| Compound | Theory | Remark | Static relative permittivity |
|---|---|---|---|
| amorphous Ti84Hf13Ba3 oxide | ML-r2SCAN | a learned potential made the glass | 28.9 |